# Machine-learning estimates for possibly hypothetical materials (not calculations)

[ML-r²SCAN] Pb2ZrO4 (space group C2/m), (100) surface: ionization energy = 4.99 eV
[ML-r2SCAN+D4] Ir2Si3Te3(0001) (space group R-3): ionization energy = 5.07 eV
[ML-r²SCAN] CaAl2SnN4(010) (space group Cm): ionization energy = 4.42 eV
[ML-r²SCAN] SrBaHgGe(001) (space group P4/nmm): ionization energy = 2.77 eV
[ML-r2SCAN+rVV10] Y2SiO5 (yttrium oxyorthosilicate) (space group Cmc2_1), (100) surface: ionization energy = 5.92 eV
[ML-r²SCAN] BaReN3 (space group Pnnm), (100) surface: ionization energy = 4.66 eV
[ML-r²SCAN] K4Zr5O12 (space group P-3m1), (01-13) surface: ionization energy = 4.98 eV
[ML-r2SCAN+rVV10] CaLaAsTe(100) (space group F-43m): ionization energy = 4.39 eV
[ML-r²SCAN] Ca2ZnCdS4(114) (space group I4mm): ionization energy = 5.16 eV
[ML-r²SCAN] LiAl(SO4)2 (lithium aluminium sulfate) (space group C2), (10-1) surface: ionization energy = 8.11 eV
[ML-r2SCAN+rVV10] GePdSe4 (space group I-4), (110) surface: ionization energy = 5.56 eV
[ML-r2SCAN+D3] CaSe3(103) (space group P-42_1m): ionization energy = 5.28 eV
[ML-r2SCAN+rVV10] BaCa2MnSe4 (space group Cmcm), (100) surface: ionization energy = 4.86 eV
[ML-r²SCAN] Sr3Ga3SbSi2O14 (space group P321), (10-10) surface: ionization energy = 6.17 eV
[ML-r²SCAN] CsK2Ga6O10Br(010) (space group Cm): ionization energy = 5.69 eV
[ML-r2SCAN+rVV10] CuCd2GaTe4(102) (space group I-42m): ionization energy = 5.08 eV